# Surrogate-model predictions for possibly hypothetical materials

Nb3Sn on ZnO(10-10) was studied in ML-r2SCAN, where its interfacial energy σ equals 0.24 J m⁻².